Surrogate-model predictions

baddeleyite-type HfO2, complex of an interstitial vanadium atom and Si replacing Hf by estimated hybrid DFT (HSE06) → binding energy (positive if they attract) (Si_Hf(-1) + vanadium_i(-1) → Si_Hf–vanadium_i(-2)) 1.49 eV
bulk 2H-WS2, complex of a vacancy left by a missing S atom and the Co_i defect at nearest-neighbour separation by surrogate HSE06 → binding energy (positive if they attract) (between neutral defects) 1.55 eV
β-Si3N4, interstitial K beside an Ag atom occupying a Si site by surrogate HSE06 → binding energy evaluated at the valence band's top 0.53 eV
MgO, +1 state of Mn on interstitial sites, rock-salt by surrogate HSE06 → migration energy 0.38 eV
sphalerite (ZnS), La on the Zn site paired with Ti at a Zn site by ML-HSE06 → neutral binding energy 0.62 eV
wurtzite GaN (P63mc), Al on Ga's site next to interstitial C by estimated HSE06 → E_B (neutral) 0.22 eV
theta-Al2O3 (C2/m), Cd on Al's site next to interstitial Co by ML-HSE06 → binding energy for E_F pinned at the conduction band's bottom 0.15 eV
monoclinic ZrO2, Ga occupying one O site paired with Ca on the Zr sublattice at nearest-neighbour distance by ML-predicted HSE06 → energy gain upon Ca_Zr(-2) + Ga_O(+5) → Ca_Zr–Ga_O(+3) 2.77 eV
diamond (C), nearest-neighbour pair of the B_C substitutional defect and an extra Na atom between lattice sites by ML-HSE06 → neutral binding energy 6.55 eV
silicon, S at a site normally held by Si with an interstitial Cr atom as its nearest neighbour by ML-predicted HSE06 (remark: shallow levels aren't counted) → transition level above valence band (+2/+1) 0.1 eV
4H-SiC, Sc on the C sublattice and Au substituting for C side by side by ML-predicted HSE06 (remark: shallow levels aren't counted) → +3/+2 thermodynamic level (from VBM) 0.06 eV
β-Ga2O3, I at a site normally held by O paired with the Be_Ga substitutional defect at nearest-neighbour distance by ML-HSE06 → neutral binding energy 4.5 eV
wurtzite ZnO, F_O-Mo_Zn complex by surrogate HSE06 (remark: shallow levels aren't counted) → +2/+1 level below the conduction band minimum 0.41 eV
zinc-blende GaSb, N_Sb-W_Ga pair by ML-estimated HSE06 → binding energy, neutral complex from neutral partners 0.47 eV
SnO2 (P42/mnm), mobile interstitial Fe with charge +1, rutile by ML-predicted r2SCAN → migration barrier 0.23 eV
hcp Ru, Ru-site B with an adjacent Ru vacancy by surrogate r2SCAN → activation energy for migration 1.56 eV
wurtzite AlN, interstitial Lu atoms, q = +3 by surrogate r2SCAN → migration barrier 1.55 eV
alpha-SnO (P4/nmm), complex of Fe replacing a Sn atom and a N atom occupying an O site by ML-HSE06 (remark: shallow levels aren't counted) → +1/0 thermodynamic level (from VBM) 0.13 eV
rhombohedral LaAlO3 (R-3c), Ca substituting for Al next to Ta replacing an Al atom by ML-predicted HSE06 → binding energy (positive if they attract) (Ca_Al(0) + Ta_Al(+2) → Ca_Al–Ta_Al(+2)) 0.22 eV
rhombohedral LiTaO3, Hf_i with charge +4 by ML-HSE06 → rate-limiting migration barrier 3.6 eV
alpha-quartz SiO2 (P3221), nearest-neighbour configuration of an interstitial O atom and substitutional Ag on the Si site by estimated HSE06 (remark: shallow levels aren't counted) → E(+1/0) − E_VBM 1.26 eV
Nb (Im-3m), Hf_Nb–V_Nb complex, bcc by surrogate r2SCAN → migration barrier 1.08 eV
hexagonal La2O3, tin atom occupying a lanthanum site next to interstitial oxygen by ML-predicted HSE06 → pair binding energy for a Fermi level at mid-gap 0.88 eV
Si2N2O, diffusing Mo interstitials [+3], orthorhombic by ML-predicted r2SCAN → migration barrier 0.93 eV
2H-MoS2, nearest-neighbour configuration of substitutional Si on the S site and one Ca atom in place of a host Mo atom by surrogate HSE06 (remark: shallow levels aren't counted) → +1/0 ionization level above the VBM 0.3 eV
zinc-blende InP (F-43m), Co at an interstitial site as a nearest neighbour of Ti at a site normally held by In by ML-predicted HSE06 (remark: shallow levels aren't counted) → +2/+1 ionization level above the VBM 0.58 eV
h-BN (P63/mmc), C on B's site next to Sc on B's site by surrogate HSE06 → binding energy when E_F lies at the conduction band's bottom 0.97 eV
bixbyite In2O3, extra Cl atom between lattice sites with Y on the In sublattice as its nearest neighbour by ML-estimated HSE06 → complex binding energy, Y_In(0) + Cl_i(+1) → Y_In–Cl_i(+1) 0.26 eV
hafnon (HfSiO4), La_Hf-Se_O complex by estimated HSE06 (remark: shallow levels aren't counted) → ε(+4/+3) above the valence band maximum 0.07 eV
zinc-blende ZnSe (F-43m), interstitial manganese next to a N_i interstitial by estimated HSE06 → fixed-charge binding energy (q = +2) 1.39 eV
zinc-blende CdTe (F-43m), substitutional Fe on the Cd site and the P-on-Te substitution side by side by ML-predicted HSE06 → stabilization energy of the pair in Fe_Cd(0) + P_Te(-1) → Fe_Cd–P_Te(-1) 0.13 eV
Hf0.5Zr0.5O2 in hafnia's polar orthorhombic form, with Hf and Zr in alternate (001) planes, Ta occupying one Zr site immediately neighbouring a single Ti atom replacing Hf by ML-estimated HSE06 (remark: shallow levels aren't counted) → +2/+1 ionization level above the VBM 0.41 eV